Rough figures, taken from calculations and perturbed at random

compound	space group	system	theory	remark	result
ZnS	-	B interstitial carrying total charge +3, zinc-blende	approximate r2SCAN	-	hopping barrier for long-range diffusion (in all three dimensions) 0.91 eV
ZrO2	P21/c	Cu in interstitial configuration with charge +2, monoclinic, unpaired electrons: 1	approximate HSE06	-	kinetic barrier to long-range diffusion (in all three dimensions) 3.01 eV
zinc-blende InP	-	nearest-neighbour configuration of one H atom in an interstitial position and one O atom in place of a host P atom	approximate HSE06	-	complex binding energy with E_F at mid-gap 0.35 eV
α-quartz SiO2	-	nearest-neighbor pair of a Na atom at an interstitial site and N on the O site	approximate HSE06	-	binding energy of the 0 complex 1.37 eV
monoclinic HfO2	P21/c	single Nb atom replacing Hf in the first coordination shell of a vacant O site	approximate HSE06	-	binding energy (positive if they attract) (Nb_Hf(-1) + v_O(-2) → Nb_Hf–v_O(-3)) 0.5 eV
wurtzite AlN	P63mc	vacant Al site as a nearest neighbour of substitutional C on the N site	approximate HSE06	C_N–v_Al(-4) may not be converged; C_N–v_Al can rearrange into a lower defect	charge transition level (-3/-4) below the conduction band minimum 0.98 eV
silicon	-	nearest-neighbor pair of a missing Si atom and a C atom occupying a Si site	approximate HSE06	-	binding energy of the complex formed via C_Si(0) + v_Si(+1) → C_Si–v_Si(+1) 0.31 eV
InGaZnO4	P2/m	Al occupying one Ga site next to Sn at a site normally held by Ga, an ordered alloy	approximate HSE06	-	binding energy (Fermi level at the conduction band's bottom) 0.21 eV
Hf0.5Zr0.5O2 in hafnia's polar orthorhombic form, with Hf and Zr in alternate (001) planes	-	diffusing Zn interstitials carrying total charge 0	approximate r2SCAN	-	diffusion barrier (along [1 0 0]) 1.8 eV
C	Fd-3m	0 state of interstitial Ar, diamond-cubic	approximate r2SCAN	At the highest saddle the closed shell isn't the lowest electronic state	migration barrier (in all three dimensions) 3.16 eV
cubic GaSb	-	Si on Sb's site next to Si on Sb's site	approximate HSE06	-	neutral binding energy -0.35 eV
cubic BN	-	interstitial Hf atoms [+4]	approximate r2SCAN	-	migration barrier (in all three dimensions) 4.48 eV
cubic BAs	F-43m	complex of C on the As sublattice and substitutional Be on the B site at nearest-neighbour separation	approximate HSE06	-	reaction energy gain for Be_B(-1) + C_As(-1) → Be_B–C_As(-2) -0.21 eV
θ-aluminum(III) oxide	#12	migration of the vanadium interstitial, +3 charge state, unpaired electrons: 2	approximate DFT (r2SCAN)	-	barrier to migration in the [0 1 0] direction 1.19 eV
cubic CdTe	-	P_Te substitutional defect paired with the Cd monovacancy at nearest-neighbour distance	approximate HSE06	the host may rearrange around P_Te–v_Cd(+1); P_Te–v_Cd can rearrange into a lower defect; the host may rearrange around P_Te(+1)	fixed-charge binding energy for P_Te(+1) + v_Cd(0) → P_Te–v_Cd(+1) 1.77 eV
germanium	-	nearest-neighbour pair of the V_Ge defect and In occupying one Ge site	approximate HSE06	-	ε(-1/-2) above the valence band maximum 0.2 eV
wurtzite GaN	-	Cd substituting for Ga next to S replacing a N atom	approximate HSE06	-	binding energy (positive if they attract) (Cd_Ga(0) + S_N(+1) → Cd_Ga–S_N(+1)) 0.22 eV
4H-SiC	-	Ti-on-Si substitution directly beside substitutional P on the Si site	approximate HSE06	-	binding energy (positive if they attract) (P_Si(+1) + Ti_Si(-1) → P_Si–Ti_Si(0)) 0.46 eV
zinc-blende GaAs	-	O on As's site next to O on As's site	approximate HSE06	the host may rearrange around O_As–O_As(0)	thermodynamic charge transition level (+2/0) from the valence band -0.03 eV
hafnon, HfSiO4	-	N on the O sublattice as a nearest neighbour of an empty O lattice site	approximate HSE06	the host may rearrange around N_O–v_O(+7); N_O–v_O(+7) may not be converged; N_O(+5) may not be converged; the host may rearrange around N_O(+5)	binding energy (positive if they attract) (N_O(+5) + v_O(+2) → N_O–v_O(+7)) -2.23 eV
bulk 2H-MoS2	-	C-on-S substitution and N on the S sublattice on neighbouring sites	approximate HSE06	-	binding energy (positive if they attract) (C_S(0) + N_S(-1) → C_S–N_S(-1)) 0.65 eV
cubic CaF2	-	Y_Ca-V_Ca complex	approximate HSE06	the host may rearrange around v_Ca(0)	charge-neutral pair binding energy 7.79 eV
cubic Sc2O3	Ia-3	Si on the Sc site next to Zr on the Sc site	approximate HSE06	-	E_B (neutral) 0.85 eV
monoclinic Ga2O3	-	1NN complex of N at a site normally held by O with interstitial H	approximate HSE06	-	ε(+2/0) − E_V 0.91 eV